orthorhombic Ti18V12In5N5 [Immm, no. 71] by ML-r²SCAN -> colour CIELAB (L*) 78
orthorhombic Rh4Zn2Ge [Cmmm, no. 65] by ML-r²SCAN -> colour CIELAB (L*) 81
trigonal SrLaAg2Sn2 [P-3m1, no. 164] by ML-r²SCAN -> colour CIELAB (L*) 74
rhombohedral Pr3Ga [R32, no. 155] by ML-r²SCAN -> colour CIELAB (L*) 83